Machine-learning estimates, not calculations

crystal	functional	remark	work of separation [J/m²]
LiTl (110) grown on CoAl (111)	ML-predicted r2SCAN+rVV10	-	2.45
Pm-3m SrHg(110) on Pm-3m YPd3(100)	ML-predicted r2SCAN+rVV10	-	2.66
K₂PtCl₄ (001) grown on Cs₂HgO₂ (001)	ML-predicted r2SCAN+rVV10	-	0.42
W (110)/SnO₂ (110)	ML-predicted r2SCAN+rVV10	this method failed a lab check: a work of adhesion's change between two substrates	2.48
Fm-3m K2SnCl6(100) on P63/mmc LiO(10-12)	ML-predicted r2SCAN+rVV10	-	0.82
MnAs (101̄1) grown on CaMg₂As₂ (0001)	ML-predicted r2SCAN+rVV10	this method failed a lab check: work of separation	1.09
V₂AlC (101̄0) grown on FePt (100)	ML-predicted r2SCAN+rVV10	-	3.25
P63/mmc Nb4AlC3(0001) on P63mc GaN(0001)A	ML-predicted r2SCAN+rVV10	this method failed a lab check: work of separation	4.31
TiAlN₂ (001) [rock salt (100)] grown on NaF (100)	ML-predicted r2SCAN+rVV10	this method failed a lab check: work of separation	0.64
Mo₂B (211) grown on Ta (110)	ML-predicted r2SCAN+rVV10	-	5.71
NbAs (101) grown on Mo (110)	ML-predicted r2SCAN+rVV10	-	4.25
MnIr (101) grown on NbAs (101)	ML-predicted r2SCAN+rVV10	-	3.25
Fe (110) grown on Ca₃WO₆ (010)	ML-predicted r2SCAN+rVV10	this method failed a lab check: work of separation	1.77
monoclinic BiVO₄ (010) grown on AlN (101̄0)	ML-predicted r2SCAN+rVV10	-	2.1
Cr (100) grown on Ti₂GaN (0001)	ML-predicted r2SCAN+rVV10	-	3.55
Pt₃Ge (101) grown on Cr₃C₂ (001)	ML-predicted r2SCAN+rVV10	-	4.01
Fm-3m Fe3Si(100) on Cmcm TiSi2(021)	ML-predicted r2SCAN+rVV10	-	4.06
Pmmn RuB2(110) on I-42d ZnSiAs2(110)	ML-predicted r2SCAN+rVV10	this method failed a lab check: work of separation	2.06
Pm-3m Cu3Au(100) on Fd-3m ZrMo2(100)	ML-predicted r2SCAN+rVV10	-	3.84
Na (110) grown on BeS (110)	ML-predicted r2SCAN+rVV10	this method failed a lab check: work of separation	0.42
Bi (0001) grown on ZrMo₂ (111)	ML-predicted r2SCAN+rVV10	-	2.35
Cmmm Nb5B6(010) on P6/mmm MgB2(10-11)	ML-predicted r2SCAN+rVV10	-	3.59
Nb (110) grown on t-ZrO₂ (100)	ML-predicted r2SCAN+rVV10	this method failed a lab check: work of separation	1.99
MoP (0001) grown on ZnO (0001)A	ML-predicted r2SCAN+rVV10	this method failed a lab check: work of separation	3.54
TiN(001) on MgSiN2(100) (β-NaFeO2 structure)	ML-predicted r2SCAN+rVV10	this method failed its lab check	1.47
Pt₃Ge (211) grown on SrPd₅ (0001)	ML-predicted r2SCAN+rVV10	-	3.3
R-3m PtCoO2(0001) on P-3m1 CaMg2Bi2(10-11)	ML-predicted r2SCAN+rVV10	this method failed a lab check: work of separation	2.95
In (101)/Mo-terminated Mo₃Si (110)	ML-predicted r2SCAN+rVV10	this method has passed no lab check, and failed one on pairs that react	3
Pnma Pt2Ge3(201) on P4/mbm Nb3Si2(100)	ML-predicted r2SCAN+rVV10	-	3.3
HfSe₂ (0001) grown on BaAgP (0001)	ML-predicted r2SCAN+rVV10	-	0.61
Pm-3m CoAl(110) on R-3m RbYS2(0001)	ML-predicted r2SCAN+rVV10	this method failed a lab check: work of separation	0.31
Pnma GdScO3(100) on P-4m2 AlGaAs2(100) [zincblende (110)]	ML-predicted r2SCAN+rVV10	-	1.95